Machine-learning estimates, not calculations

formula  symmetry  case  theory  remark  E$_{c}$ − ε(0/2-) [eV]
monoclinic HfO2  P21/c  interstitial F next to interstitial N  ML-predicted HSE06  shallow levels aren't counted  2.73